| Formula | Method | Estimated first layer's gap [eV] |
|---|---|---|
| junction between InP and MgS$_{0.3125}$Se$_{0.5625}$Te$_{0.125}$ on a (001) InP substrate | ML-HSE06 + spin-orbit coupling | 1.4 |
| junction between AlSb and In$_{x}$Al$_{1-x}$P (x = 0.5) on a (001) In$_{0.25}$Ga$_{0.75}$As substrate | ML-HSE06 + spin-orbit coupling | 0.8 |